Output of a DFT surrogate for known or invented materials (not calculations)

1. CsFeOsO6 (P312, trigonal): ML-r2SCAN+U (remark: without LO-TO splitting) highest Γ-point phonon frequency 791 cm⁻¹
2. CuZn(110) bonded to matlockite-structured BiOCl(001): ML-r2SCAN+rVV10 (remark: this method failed a lab check) ideal work of separation 0.34 J m-2